Machine-learning estimates, not calculations

Calculations on Im-3m Na(110) on F-43m CdSe(110) with ML-estimated r²SCAN+rVV10 (remark: this method failed a lab check: work of separation) yield a work of separation per unit area of 0.84 J/m2. With ML-estimated r²SCAN+rVV10, we obtain for I4/mcm Co2B(211) covered by Pm-3n W(100) a work of separation per unit area of 5.22 J/m2.